# Values estimated by a neural network (not simulated directly)

- orthorhombic Li$_{2}$InTaTe$_{2}$S$_{2}$ (Cmm2, no. 35): ML-HSE06 hybrid DFT high-frequency dielectric constant 6.24
- PdO2 (P-3m1): ML-HSE06 hybrid DFT high-frequency dielectric constant 8.4
- monoclinic InAgW$_{2}$O$_{8}$ (C2/m, no. 12): ML-r2SCAN meta-GGA high-frequency dielectric constant ε$_{∞}$ (r2SCAN) 4.53
- monoclinic SrSnCl$_{4}$ (P2/m, no. 10): ML-r2SCAN meta-GGA high-frequency dielectric constant ε$_{∞}$ (r2SCAN) 3.38
- In2SiNClF3 (P1): ML-HSE06 hybrid DFT high-frequency dielectric constant 4.08
- orthorhombic Y$_{2}$Te$_{2}$S (Pmmn, no. 59): ML-HSE06 hybrid DFT high-frequency dielectric constant 7.31
- rhombohedral Sr$_{6}$Zn$_{3}$FeSb$_{3}$P$_{6}$ (R3m, no. 160): ML-r2SCAN meta-GGA high-frequency dielectric constant 11.8
- MnMoICl3O (P1): ML-HSE06 hybrid DFT high-frequency dielectric constant 4.22
- rhombohedral ordered BeSe$_{0.2}$S$_{0.8}$ (R-3m, no. 166): ML-r2SCAN meta-GGA high-frequency dielectric constant ε$_{∞}$ (r2SCAN) 5.29
- Ti6Zn6WO21 (P21): ML-HSE06 hybrid DFT high-frequency dielectric constant 4.93
- tetragonal NaSr$_{4}$Lu$_{2}$B$_{8}$O$_{18}$Br$_{3}$ (P4$_{2}$nm, no. 102): ML-r2SCAN meta-GGA high-frequency dielectric constant 2.90
- monoclinic Ba$_{2}$Mn(BO$_{3}$)$_{2}$ (C2/m, no. 12): ML-r²SCAN+U and HSE06 high-frequency dielectric constant 3.26
- monoclinic C$_{12}$H$_{8}$CuN$_{6}$O$_{7}$ (C2/c, no. 15): ML-r²SCAN and r²SCAN+rVV10 high-frequency dielectric constant 3.12
- Sr2MnPdO6 (R-3m): ML-HSE06 hybrid DFT high-frequency dielectric constant 7.15
- trigonal Cu$_{7}$Cd$_{5}$O$_{12}$ (P-3m1, no. 164): ML-r2SCAN meta-GGA high-frequency dielectric constant ε$_{∞}$ (r2SCAN) 6.72
- TbNd7O12 (C2/m): ML-r2SCAN meta-GGA high-frequency dielectric constant 3.99
- CaEuI4 (P2/m): ML-HSE06 hybrid DFT high-frequency dielectric constant 3.40
- tetragonal Cs$_{2}$SiGeSe$_{6}$S (I-4, no. 82): ML-r²SCAN and r²SCAN+rVV10 high-frequency dielectric constant 4.63
- monoclinic SrAl$_{2}$O$_{4}$ (P2$_{1}$/c, no. 14): ML-r2SCAN meta-GGA high-frequency dielectric constant 2.79
- trigonal BaSrLa$_{8}$Si$_{6}$O$_{26}$ (P3, no. 143): ML-HSE06 hybrid DFT high-frequency dielectric constant 3.43
- triclinic Si$_{9}$As$_{18}$Se$_{14}$S$_{7}$ (P-1, no. 2): ML-r2SCAN meta-GGA high-frequency dielectric constant ε$_{∞}$ (r2SCAN) 6.23
- orthorhombic K$_{2}$NaGaP$_{2}$ (Ibam, no. 72): ML-r²SCAN and r²SCAN+rVV10 high-frequency dielectric constant 5.78
- cubic Yb$_{2}$Te$_{3}$O$_{12}$ (Ia-3d, no. 230): ML-PBE0 high-frequency dielectric constant 3.33
- Ni6CdZnO8 (Pccm): ML-r2SCAN meta-GGA high-frequency dielectric constant 5.61